| formula | space group | theory | result |
|---|---|---|---|
| mercury dichloride | I-42d | ML-r2SCAN+rVV10 and r2SCAN | largest electromechanical coupling k_t² 3.51 % |
| Mn1 Y1 Zn3 | Pnma | ML-r²SCAN | bulk resistivity × electron mean free path 25.7 ×10⁻¹⁶ Ω m² |